{"compound": "P-3m1 MgBr2(0001) on Pnma Bi2S3(100), fit 2", "method": "ML-r2SCAN+rVV10", "remark": "this method failed a lab check", "work of separation [J/m²]": 0.2}
{"compound": "TaS2 (0001) [P6_3/mmc]/Fe3Al (100) [Fm-3m] junction", "method": "ML-r2SCAN+rVV10", "remark": "this method failed a lab check", "work of separation [J/m²]": 2.4}
{"compound": "TaN (10-11) [P-6m2]/HfN (100) [Fm-3m] junction", "method": "ML-r2SCAN+rVV10", "remark": "this method failed a lab check", "work of separation [J/m²]": 3.8}
{"compound": "V3S (100) [I-42m]/CuGaS2 (101) [I-42d] junction", "method": "ML-r2SCAN+rVV10", "remark": "this method failed a lab check", "work of separation [J/m²]": 2.2}
{"compound": "LaCu2 (10-10) [P6/mmm]/Mo (100) [Im-3m] junction", "method": "ML-r2SCAN+rVV10", "remark": "this method failed a lab check", "work of separation [J/m²]": 3.9}
{"compound": "F-43m GaN(100) on P4/nmm PbClF(001)", "method": "ML-r2SCAN+rVV10", "remark": "this method failed a lab check", "work of separation [J/m²]": 1.6}
{"compound": "Co2MnGa (111) [Fm-3m]/YZn (110) [Pm-3m] junction", "method": "ML-r2SCAN+rVV10", "remark": "this method failed a lab check", "work of separation [J/m²]": 3.6}
{"compound": "Pnma GeS(100) on P4/mmm K2PdCl4(100)", "method": "ML-r2SCAN+rVV10", "remark": "this method failed a lab check", "work of separation [J/m²]": 0.2}
{"compound": "ZrO2 (100) [P4_2/nmc]/SiGe (110) [F-43m] junction", "method": "ML-r2SCAN+rVV10", "remark": "this method failed a lab check", "work of separation [J/m²]": 1.6}
{"compound": "Fm-3m NaCl(110) on C2/c Li3TaO4(010)", "method": "ML-r2SCAN+rVV10", "remark": "this method failed a lab check", "work of separation [J/m²]": 0.5}
{"compound": "Pnnm Zr2Se(010) on Pca21 ZrO2(100)", "method": "ML-r2SCAN+rVV10", "remark": "this method failed a lab check", "work of separation [J/m²]": 2.3}
{"compound": "MnO (100) [Fm-3m]/Pt (111) [Fm-3m] junction", "method": "ML-r2SCAN+rVV10", "remark": "this method failed a lab check", "work of separation [J/m²]": 2.1}